These calculated values have been blurred a little, so none is exact.

The 3D migration barrier for La diffusing interstitially in tin(IV) oxide (P42/mnm, rutile, +3 charge state) (remark: The lowest form's or the saddle's largest moves, in the smaller cell and then in HSE06, add up to over 0.8 Å, so HSE06's value is less sure), according to approximate r2SCAN, is 1.98 eV.
Result for the vacancy-Sn pair (V_{O}–Sn_{Hf}) in monoclinic hafnium(IV) oxide, approximate PBE0 level, (−1/−2) charge transition level above the VBM: about 5.7 eV.
We consider diffusion of O-site F via O vacancies in hafnium(IV) silicate (I41/amd, zircon-type, +1 charge state), for which the approximate HSE06 energy of the highest-lying transition state in which the impurity atom moves is about 4.14 eV.
For cubic Lu2O3(100) covered by cubic PrN(100), approximate r2SCAN+rVV10 gives the interfacial work of separation as about 0.76 J/m2.
Density functional theory with approximate HSE06 puts the energy of segregation to the interface from within GaN for Te replacing N at the interface between AlN and the GaN(0001) substrate (areal density 2.85 × 10¹⁴ cm⁻²) at about -0.07 eV.
In the case of the Si-on-Si0.75Ge0.25(001) heterojunction with Al incorporated on an interfacial Ge or Si lattice site (areal density 1.66 × 10¹⁴ cm⁻²) (remark: the alloy is an ordered stand-in), the energy of segregation to the interface from within Si0.75Ge0.25 from approximate HSE06 is about 0.1 eV.
This section concerns Y on Al's site next to Zn on Al's site in α-Al2O3 (R-3c), whose binding energy Eb (Fermi level at the valence band maximum, energy released on pairing) in approximate HSE06 is about 0.41 eV.
We report the approximate r2SCAN upper-bound migration barrier for 2D percolation within the (1 0 0) plane for diffusion of O-site S via O vacancies in gallium sesquioxide (C2/m, β-phase, +2 charge state) as 2.88 eV.
Here the upper bound to the energy barrier for migration in three dimensions for Br diffusing interstitially in carborundum (P63mc, 4H, -1 charge state) is given by approximate r2SCAN as 1.63 eV.
Q: What is the approximate HSE06 metastable (+1/0) charge transition level below the CBM for the H-H pair (H_{i}–H_{i}) in rutile (titanium(IV) oxide) (remark: sensitive to the host's soft mode)? A: 0.0 eV.
What does approximate r2SCAN give for the energy of the highest-lying transition state in which the impurity atom moves of Ti migration by the vacancy mechanism in AlAs (F-43m, zinc-blende, on Al's site, paired with a vacancy of Al, charge -2)? 0.88 eV.
